Values estimated by a neural network for real and hypothetical materials (not simulated directly):

Crystal; Symmetry; Method; Remark; Maximum zone-center phonon frequency (no LO-TO splitting) [cm⁻¹]
MgIn2HfO6; R3; ML-r²SCAN; without LO-TO splitting; 663
TaAsO₄; I4₁md, No. 109; ML-r2SCAN+U; without LO-TO splitting; 910
hafnium oxysulfide; P4/nmm, No. 129; ML-r²SCAN; without LO-TO splitting; 584
Ga₂Co₄Cu₃O₁₂; P1̄, No. 2; ML-r2SCAN+U; without LO-TO splitting; 689
MnSc₂O₄; Fd3̄m, No. 227; ML-r²SCAN; without LO-TO splitting; 624
lithium hexatitanate; C2/m, No. 12; ML-r2SCANh; without LO-TO splitting; 928
ZnBeGe2N4; Pmn21; ML-r²SCAN; without LO-TO splitting; 836
BiMg₂O₄; P222₁, No. 17; ML-r2SCAN+U; without LO-TO splitting; 615
KSn₄(TaO₄)₃; R3c, No. 161; ML-r²SCAN; without LO-TO splitting; 895
CeGe₇O₁₆; P1, No. 1; ML-r2SCANh; without LO-TO splitting; 990
Tl3Cu3Ag2I8; I-42m; ML-r²SCAN; without LO-TO splitting; 154
Ba₂Ti₃O₈; C2/m, No. 12; ML-HSEsol; without LO-TO splitting; 704
C₁₄H₁₅BrO; P2₁, No. 4; ML-r2SCAN0; without LO-TO splitting; 3195
Ag₂MgSiTe₄; I4̄, No. 82; ML-r2SCAN+rVV10; without LO-TO splitting; 342
Sr₂Ag(PO₄)₂; C2/m, No. 12; ML-r²SCAN; without LO-TO splitting; 1119
RbNa(NH₂)₂; Pnma, No. 62; ML-r2SCAN+rVV10; without LO-TO splitting; 3545